Machine-learning estimates, not calculations

[surrogate r2SCAN+rVV10] Pnma NiSi(011) on Pna21 MgGeN2(100) (remark: this method failed a lab check: work of separation): work of separation W_sep = 3 J m-2
[surrogate r2SCAN+rVV10] P42/mnm TaO2(110) on Fm-3m La(111): work of separation W_sep = 2.4 J m-2
[surrogate r2SCAN+rVV10] Cu15Si4(110) grown on CoGa(110): work of separation W_sep = 3 J m-2
[surrogate r2SCAN+rVV10] Cu3Sn(021) grown on Ca2AsI(0001) (remark: this method failed a lab check: work of separation): work of separation W_sep = 0.3 J m-2
[surrogate r2SCAN+rVV10] PaN(111) grown on Ta2AlC(0001): work of separation W_sep = 4.3 J m-2
[surrogate r2SCAN+rVV10] CuTe(001) grown on LuNbO4(110) (remark: this method failed a lab check: work of separation): work of separation W_sep = 0.4 J m-2
[surrogate r2SCAN+rVV10] Fm-3m Pd(100) on Fm-3m ErSb(100): work of separation W_sep = 3 J m-2
[surrogate r2SCAN+rVV10] NbPd3(001) grown on SrSnO3(010) (remark: this method failed a lab check: work of separation): work of separation W_sep = 3.8 J m-2
[surrogate r2SCAN+rVV10] VN(100) grown on MgAu(100): work of separation W_sep = 1.6 J m-2
[surrogate r2SCAN+rVV10] NbGa3(001) grown on tetragonal ZrO2(101) (remark: this method failed a lab check: work of separation): work of separation W_sep = 1 J m-2
[surrogate r2SCAN+rVV10] Sn(110) grown on BaSnF6(01-12) (remark: this method failed a lab check: work of separation): work of separation W_sep = 0.6 J m-2
[surrogate r2SCAN+rVV10] HoAs(100) grown on Ni3Sn4(001): work of separation W_sep = 1.3 J m-2
[surrogate r2SCAN+rVV10] GaAs(111)A grown on LaOF(101): work of separation W_sep = 1.1 J m-2
[surrogate r2SCAN+rVV10] MnPt(001) grown on NaBr(100) (remark: this method failed a lab check: work of separation): work of separation W_sep = 0.6 J m-2
[surrogate r2SCAN+rVV10] RuAl(110) grown on DyH2(110): work of separation W_sep = 2.4 J m-2
[surrogate r2SCAN+rVV10] YH2(111) grown on BaHCl(001) (remark: this method failed a lab check: work of separation): work of separation W_sep = 0.3 J m-2